Machine-learning estimates, not calculations

Compound & Symmetry & System & Functional & Binding energy (positive if they attract) (Li_i(+1) + O_i(+1) → Li_i–O_i(+2)) [eV] \\
\hline
hafnium oxide & Pca2$_{1}$, no. 29 & interstitial Li atom paired with a native O interstitial (Li$_\text{i}$–O$_\text{i}$) & surrogate HSE06 & -0.02 \\